{"formula": "2L-Au2S3O10", "xc": "ML-r2SCAN+rVV10", "remark": "this method failed a lab check", "work of separation [J/m²]": 0.254}
{"formula": "ZrZn2 on GaN(0001)", "xc": "ML-r²SCAN", "interface energy [J/m²]": -0.40}
{"formula": "Hg4CdAs2Br4", "sg": "P21", "xc": "ML-r2SCAN+rVV10", "remark": "without LO-TO splitting", "highest zone-center phonon frequency [cm⁻¹]": 267}
{"formula": "MgMn2O4", "sg": "No. 8", "xc": "ML-r2SCAN+U and HSE06", "static dielectric constant": 11.3}
{"formula": "Fe3S", "sg": "No. 129", "case": "(110) slab", "xc": "ML-r²SCAN", "work function [eV]": 4.43}
{"formula": "AlTe", "sg": "R-3m", "xc": "ML-r2SCAN and r2SCAN+rVV10", "static dielectric constant": 8.8}
{"formula": "HfRu(110)/calcium oxide (100) stack", "xc": "ML-r2SCAN+rVV10 with HSE06 band edges", "remark": "this method failed a lab check", "electron barrier [eV]": 1.41}
{"formula": "Zn0.375Cd0.625Se/Hg0.125Zn0.5625Cd0.3125Se interface grown on InP(001)", "xc": "ML-HSE06 + SOC", "remark": "this method failed a lab check", "hole barrier from the first layer into the second [eV]": -0.08}
{"formula": "YGaO4", "sg": "P21/c", "xc": "ML-r2SCANh", "remark": "without LO-TO splitting", "highest zone-center phonon frequency [cm⁻¹]": 958}
{"formula": "Ga5Si31Te58Se6 glass (at.%)", "xc": "ML-r2SCAN+D3", "remark": "a learned potential made the glass", "formation energy [eV/atom]": -0.06}
{"formula": "Cu5O4S", "sg": "P63/mmc", "xc": "ML-r²SCAN", "estimated band gap [eV]": 0.00}
{"formula": "HfO2–Nb2O5 glass (83.7 mol% HfO2, 16.3 mol% Nb2O5)", "xc": "ML-r²SCAN", "remark": "a learned potential made the glass", "static dielectric constant": 20.2}